# ML estimates for known or invented materials (not simulated directly)

CaCu3Al2 (space group Cmcm) by ML-r2SCAN -> energy of the lowest-lying plasmon 13 eV
CuPtPdSc (space group F-43m, No. 216) by ML-r2SCAN -> energy of the lowest-lying plasmon 12 eV
Zr19Si9Sb8 (space group I4/mcm, No. 140) by ML-r2SCAN -> energy of the lowest-lying plasmon 18 eV
Al3Y (space group Pm-3m, No. 221) by ML-r2SCAN -> energy of the lowest-lying plasmon 15 eV
In2Zn10Y (space group Fmmm, No. 69) by ML-r2SCAN -> energy of the lowest-lying plasmon 12 eV
Ti4GeAsZn2 (space group P-6m2) by ML-r2SCAN -> energy of the lowest-lying plasmon 17 eV
MgTi6NbNi8Ag3Au4 (space group R3m) by ML-r2SCAN -> energy of the lowest-lying plasmon 12 eV
SnHf5Sb2 (space group I4/mcm, No. 140) by ML-r2SCAN -> energy of the lowest-lying plasmon 18 eV
Th8La10O3 (space group P-62m, No. 189) by ML-r2SCAN -> energy of the lowest-lying plasmon 10 eV
Sc4SeS2 (space group Cmcm, No. 63) by ML-r2SCAN -> energy of the lowest-lying plasmon 18 eV
AlGa2Cu3 (space group P63/mmc, No. 194) by ML-r2SCAN -> energy of the lowest-lying plasmon 16 eV
Ti2NbGe2 (space group Pm) by ML-r2SCAN -> energy of the lowest-lying plasmon 19 eV
Au5Cu10Cs4 (space group C2/m, No. 12) by ML-r2SCAN -> energy of the lowest-lying plasmon 7 eV
AlCa3C (space group P4/mbm, No. 127) by ML-r2SCAN -> energy of the lowest-lying plasmon 10 eV
Rh4Zn3Sn (space group P4/mmm) by ML-r2SCAN -> energy of the lowest-lying plasmon 18 eV
Zn3BaGe2 (space group C2/m, No. 12) by ML-r2SCAN -> energy of the lowest-lying plasmon 12 eV